At the ML-DFT-r2SCAN level, CuMn2(PO4)3 in P-1 shows a K_0 of 109 GPa.